CrNaSbO6 (space group C2/c) / ML-r²SCAN+U / magnon bandwidth 15 meV